{"compound": "MgBi3AsSe4", "space_group": "R3m", "method": "ML-r2SCAN+rVV10", "static dielectric constant": 62.5}
{"compound": "CuInO2", "space_group": "R-3m", "system": "(11-20) surface, from the bulk band edges", "method": "ML-HSE06", "ionization energy [eV]": 5.16}
{"compound": "triclinic LiSr2MnH6", "space_group": "P-1", "method": "ML-HSE06", "estimated band gap [eV]": 2.86}
{"compound": "F-43m ScNiSb(110) on Pnma SrZrO3(001)", "method": "ML-r2SCAN+rVV10 with HSE06 band edges", "valence offset (film less substrate) [eV]": 4.24}